ML-HSE06 predicts that C$_8$H$_{11}$Cl$_2$GePtCd in P1, No. 1 has an estimated lowest direct bandgap including spin-orbit interaction of 3.29 eV.